## ScAsS<sub>3</sub> in Pnma, arsenic-site carbon
ML-HSE06 results
remark: further charges may be stable
(−/0) level relative to the valence band maximum: 0.69 eV

## ZrMo<sub>2</sub>O<sub>8</sub> (zirconium molybdate) in C2/m, zirconium-site dysprosium
ML-r2SCAN+rVV10 with HSE06 band edges results
remark: further charges may be stable; 4f levels left out
(−/0) level relative to the valence band maximum: 1.03 eV